| crystal | symmetry | method | result |
|---|---|---|---|
| CoGa (0001) surface | P3m1 | ML-RPBE | ΔE_O (RPBE) 0.05 eV |
| RuPd₇ (111) surface | Fm3̄m | ML-r2SCAN meta-GGA | r²SCAN adsorption energy of H₂O -0.64 eV |